ML-DFT-r2SCAN gives rhombohedral BaTaZr2N4 (R3m, No. 160) a plasma frequency of 4.5 eV.
ML-r2SCAN, from the Fermi surface predicts that orthorhombic Mg14ZrScIn2W (Imma, No. 74) has a mean plasma frequency of 3.1 eV.
ML-r2SCAN+U gives tetragonal Ni4(PO4)3 (I-42d, No. 122) a plasma frequency of 0.6 eV.
ML-DFT-r2SCAN predicts that Y9Ga15Ir2Pd (P321) has a plasma frequency of 2.3 eV.
ML-DFT-r2SCAN gives orthorhombic NbMnNiPt (Pmmm, No. 47) a plasma frequency of 4.1 eV.
ML-DFT-r2SCAN predicts that orthorhombic AlAu3 (Immm, No. 71) has a plasma frequency of 7.2 eV.
ML-DFT-r2SCAN gives rhombohedral IrPd6Pt18Cu7 (R32, No. 155) a plasma frequency of 3.5 eV.
ML-DFT-r2SCAN predicts that orthorhombic NbPd6Ag (Cmmm, No. 65) has a plasma frequency of 3.7 eV.
ML-DFT-r2SCAN predicts that monoclinic TaPdPt3 (C2/c, No. 15) has a plasma frequency of 3.3 eV.
ML-DFT-r2SCAN predicts that cubic LuPt (Pm-3m, No. 221) has a plasma frequency of 7.4 eV.
ML-DFT-r2SCAN gives tetragonal Y5Pa4Bi4 (I4/m, No. 87) a plasma frequency of 1.7 eV.
ML-r2SCAN+rVV10 gives hexagonal La6RhSn2 (P-62m, No. 189) a plasma frequency of 1.9 eV.
ML-DFT-r2SCAN predicts that tetragonal SrRuPdSn2 (P4/nmm, No. 129) has a plasma frequency of 3.8 eV.
ML-DFT-r2SCAN gives hexagonal Ba3Ca6La12Mg10Ag11 (P6_3/mmc, No. 194) a plasma frequency of 1.6 eV.
ML-DFT-r2SCAN predicts that monoclinic Y2Lu2Zn3Ru3 (C2/m, No. 12) has a plasma frequency of 2.9 eV.
ML-DFT-r2SCAN predicts that tetragonal Ca2YIn7 (P-4m2, No. 115) has a plasma frequency of 3.7 eV.
ML-DFT-r2SCAN gives CaCrGe3 (P63/mmc) a plasma frequency of 1.6 eV.
ML-DFT-r2SCAN predicts that cubic Nb2CrMn (Fm-3m, No. 225) has a plasma frequency of 5.8 eV.
ML-DFT-r2SCAN predicts that tetragonal Au6ZnBi (P4/mmm, No. 123) has a plasma frequency of 5.6 eV.
ML-DFT-r2SCAN predicts that rhombohedral TaNi4Sn12Rh3Au4 (R3m, No. 160) has a plasma frequency of 4.0 eV.
ML-DFT-r2SCAN gives tetragonal CrNi2Ta (P4/mmm, No. 123) a plasma frequency of 4.4 eV.
ML-r2SCAN, from the Fermi surface predicts that Sc6Se3S4 (Cm) has a mean plasma frequency of 3.7 eV.
ML-DFT-r2SCAN predicts that trigonal Si2SnGe (P-3m1, No. 164) has a plasma frequency of 1.7 eV.
ML-DFT-r2SCAN gives orthorhombic VAu4 (Immm, No. 71) a plasma frequency of 3.6 eV.
ML-DFT-r2SCAN predicts that rhombohedral NbMn3 (R-3m, No. 166) has a plasma frequency of 1.4 eV.
ML-DFT-r2SCAN predicts that tetragonal W2Zn5GaB2 (P4/mbm, No. 127) has a plasma frequency of 3.8 eV.
ML-DFT-r2SCAN gives monoclinic ZrCo5Ge4 (Cm, No. 8) a plasma frequency of 1.9 eV.
ML-DFT-r2SCAN predicts that orthorhombic Y2Fe3Pd15 (Cmmm, No. 65) has a plasma frequency of 3.5 eV.
ML-DFT-r2SCAN gives Cu3Au2Sn2 (C2/m) a plasma frequency of 6.6 eV.
ML-r2SCAN+rVV10 predicts that hexagonal Ba5PtCs2 (P6_3/mmc, No. 194) has a plasma frequency of 1.4 eV.
ML-DFT-r2SCAN predicts that V6Ge2Co (P-62m) has a plasma frequency of 2.0 eV.
ML-DFT-r2SCAN gives tetragonal Ti4FeIr5 (P4/mmm, No. 123) a plasma frequency of 4.3 eV.